These calculated values have been blurred a little, so none is exact.

The approximate HSE06 prediction for the energy relative to the main interface site (in place of As, in the interior of In0.5Ga0.5As) of Te in place of As or P at the interface of In0.5Ga0.5As on InP(001) (1.43×10¹⁴ per cm²) is about -0.15 eV.
Our approximate r²SCAN estimate of the energy relative to the main interface site (in place of Si, in the first atomic layer of Si) for Ga replacing Ge or Si at the interface between Si₀.₅Ge₀.₅ and the Si(111) substrate (1.95 x 10^14 cm^-2) (remark: the alloy is an ordered stand-in) is about 0.2 eV.
With exchange and correlation described by approximate r²SCAN, the energy relative to the main interface site (in place of Si, in the sixth atomic layer of Si) for Be replacing Ge or Si at the interface between Si₀.₇₅Ge₀.₂₅ and the Si(001) substrate (1.69 x 10^14 cm^-2) (remark: the alloy is an ordered stand-in) is about 0.25 eV.
With the approximate r²SCAN functional, the energy relative to the main interface site (in place of Si, in the interior of Si) for In replacing Ge or Si at the interface between Si₀.₇₅Ge₀.₂₅ and the Si(110) substrate (1.19 x 10^14 cm^-2) (remark: the alloy is an ordered stand-in) works out to 0.1 eV.
In this work, the energy relative to the main interface site (in place of Si, in the third atomic layer of Si) for Pb replacing Ge or Si at the interface between Si₀.₇₅Ge₀.₂₅ and the Si(001) substrate (1.69 x 10^14 cm^-2) (remark: the alloy is an ordered stand-in) at the approximate HSE06 level is -0.04 eV.
Q: What is the approximate r²SCAN energy relative to the main interface site (in place of As, in the second atomic layer of In0.5Al0.5As) for O replacing As at the interface between In₀.₅Al₀.₅As and the In₀.₅Ga₀.₅As(001) substrate (1.44 x 10^14 cm^-2)? A: 0.0 eV.
Using approximate r²SCAN, we find that the energy relative to the main interface site (in place of Si, in the second atomic layer of Si) for P_Ge or P_Si at the Ge/Si(110) interface (1.59 x 10^14 cm^-2) is about 0.03 eV.
This section concerns Se replacing Ge or Si at the interface between Si₀.₇₅Ge₀.₂₅ and the Si(110) substrate (1.19 x 10^14 cm^-2) (remark: the alloy is an ordered stand-in), whose energy relative to the main interface site (in place of Si, in the third atomic layer of Si) in approximate r²SCAN is 0.05 eV.
The approximate r²SCAN data give the energy relative to the main interface site (in place of Ga, in the seventh atomic layer of GaAs) for Ga- or In-site Sn at the In₀.₂₅Ga₀.₇₅As-on-GaAs(001) interface (1.56 x 10^14 cm^-2) as about 0.08 eV.
Evaluating the energy relative to the main interface site (in place of As, in the interior of Al0.25Ga0.75As) for P replacing As at the interface between Al₀.₂₅Ga₀.₇₅As and the GaAs(001) substrate (1.56 x 10^14 cm^-2) with approximate r²SCAN gives about 0.0 eV.
For reference, the approximate r²SCAN energy relative to the main interface site (in place of N, in the interior of Al0.25Ga0.75N) for C in place of N at the interface of Al0.25Ga0.75N on GaN(0001) (2.85×10¹⁴ per cm²) is 0.39 eV.
Note on As replacing Ge or Si at the interface between Si₀.₅Ge₀.₅ and the Si(001) substrate (1.69 x 10^14 cm^-2) (remark: the alloy is an ordered stand-in): energy relative to the main interface site (in place of Si, in the sixth atomic layer of Si) with approximate r²SCAN is -0.1 eV.
The approximate r²SCAN prediction for the energy relative to the main interface site (in place of Si, in the interior of Si) of Be in place of Ge or Si at the interface of Si0.5Ge0.5 on Si(001) (1.69×10¹⁴ per cm²) (remark: the alloy is an ordered stand-in) is about 0.55 eV.
If you need the energy relative to the main interface site (in place of Ge, in the second atomic layer of Si0.75Ge0.25) for Mg in place of Ge or Si at the interface of Si0.75Ge0.25 on Si(001) (1.69×10¹⁴ per cm²) (remark: the alloy is an ordered stand-in), approximate HSE06 gives about 0.17 eV.
The predicted energy relative to the main interface site (as an interstitial, in the interior of GaAs) for the GaAs/Ge(110) interface containing Li interstitials (1.46 x 10^14 cm^-2), using approximate HSE06, is about 0.08 eV.
The energy relative to the main interface site (in place of Si, in the interior of Si) for Se_Ge or Se_Si at the Ge/Si(111) interface (1.95 x 10^14 cm^-2), according to approximate r²SCAN, is about -0.01 eV.
